Within ML-r²SCAN, monoclinic LiGaSi2C3 (C2) is found to have a bulk modulus of 170 GPa.

orthorhombic LaAu5Zn4 (Pmmm) was studied in ML-r²SCAN, where its bulk modulus equals 110 GPa.

trigonal ZnGa4Al2 (P-3m1) was studied in ML-r²SCAN, where its bulk modulus equals 68 GPa.

Within ML-r2SCAN+rVV10, tetragonal Pr2Co6Si5Ni6 (P-4m2) is found to have a bulk modulus of 167 GPa.